Machine-learning estimates for materials that may not exist

ML-G0W0 with spin-orbit coupling run on Rb₂YAsSe₂S₂ in R-3m finished: estimated band gap Eg = 1.94 eV
ML-DFT-HSE06 run on AmPd₂Pt₃ in R3 finished: estimated band gap Eg = 0.00 eV
ML-DFT-HSE06 run on CsLaSe₂ in R-3m finished: estimated band gap Eg = 2.91 eV
ML-DFT-HSE06 run on ordered Rb₀.₅Li₀.₅AtF in I4mm finished: estimated band gap Eg = 1.71 eV
ML-DFT-HSE06 run on Zr₄Co₄Si₇ in I4/mmm finished: estimated band gap Eg = 0.00 eV
ML-GW (G0W0 from r2SCAN) run on Au₃ScO₆ in Ia-3 finished: estimated band gap Eg = 2.43 eV
ML-DD-r2SCANH with spin-orbit coupling run on ordered Hf₁.₆Zr₂.₄WO₁₁ in P-6 finished: estimated band gap Eg = 4.56 eV
ML-DFT-HSE06 run on AgCdAlTeSe₂ in C222₁ finished: estimated band gap Eg = 1.79 eV
ML-DFT-HSE06 run on NiMnF4 in C2/c finished: estimated band gap Eg = 4.90 eV
ML-DFT-HSE06 run on K₃LuH₆ in P2₁/c finished: estimated band gap Eg = 4.49 eV
ML-DFT-HSE06 run on RbInN in P6₃/mmc finished: estimated band gap Eg = 0.50 eV
ML-DD-RSH-CAM run on Ba₄Mn₃PdI₄O₂₄ in Pc finished: estimated band gap Eg = 3.86 eV
ML-DFT-HSE06 run on Sc₄Ti₃O₁₂ in P-1 finished: estimated band gap Eg = 4.53 eV
ML-DFT-HSE06 run on Cs2MoBr2Cl4 in I4/mmm finished: estimated band gap Eg = 1.57 eV
ML-DFT-HSE06 run on Ti₅Zn₂Ge₂Mo₂O₂₀ in P-1 finished: estimated band gap Eg = 1.72 eV
ML-DFT-HSE06 run on BeSrOTe in P4/nmm finished: estimated band gap Eg = 2.73 eV
ML-DD-r2SCANH with spin-orbit coupling run on TlCuTe in P4/nmm finished: estimated band gap Eg = 0.52 eV
ML-DFT-HSE06 run on Mg₃Sc₁₀Ni₆Te₂₁ in P-3m1 finished: estimated band gap Eg = 0.07 eV
ML-DFT-HSE06 run on NaBeP in P4/nmm finished: estimated band gap Eg = 2.18 eV
ML-DFT-HSE06 run on Mn₄Co₂Re₃Ni₃ in I-4m2 finished: estimated band gap Eg = 0.00 eV
ML-DFT-HSE06 run on Sr₃MgVH₂O₅ in P1 finished: estimated band gap Eg = 3.05 eV
ML-DFT-HSE06 run on Bi₂GeS₄ in R3m finished: estimated band gap Eg = 0.64 eV
ML-DFT-HSE06 run on FeGeOP in C2/m finished: estimated band gap Eg = 0.03 eV
ML-DFT-HSE06 run on Rb₂Ba₂US₆ in C2/m finished: estimated band gap Eg = 2.36 eV